Surrogate-model predictions

| Formula | Method | Remark | Result |
|---|---|---|---|
| ScB12 (110) (Fm-3m) on LuMg (110) (Pm-3m) | ML-estimated r2SCAN+rVV10 | - | work of separation per unit area 4.47 J/m^2 |
| PtCoO2 (0001) (R-3m) on YCo5 (0001) (P6/mmm) | ML-estimated r2SCAN+rVV10 | - | work of separation per unit area 5.94 J/m^2 |
| Pm-3m FeNi3(100) on I-42m Cu2CdSnS4(001) | ML-estimated r2SCAN+rVV10 | this method failed a lab check: work of separation | work of separation per unit area 2.66 J/m^2 |
| Pt (111) (Fm-3m) on V (100) (Im-3m) | ML-estimated r2SCAN+rVV10 | - | work of separation per unit area 5.86 J/m^2 |
| Ti2InN (0001) (P63/mmc) on Zn2V2O7 (110) (C2/m) | ML-estimated r2SCAN+rVV10 | this method failed a lab check: work of separation | work of separation per unit area 4.49 J/m^2 |
| MoO2 (10-1) (P21/c) on NdBO3 (011) (Pnma) | ML-estimated r2SCAN+rVV10 | this method failed a lab check: work of separation | work of separation per unit area 1.05 J/m^2 |
| Li (110) on a TiN (001) substrate | ML-estimated r2SCAN+rVV10 | this method has passed no lab check, and failed one on pairs that react | interface separation energy 1.48 J/m^2 |
| Pt (111) (Fm-3m) on RuP2 (010) (Pnnm) | ML-estimated r2SCAN+rVV10 | this method failed a lab check: work of separation | work of separation per unit area 3.56 J/m^2 |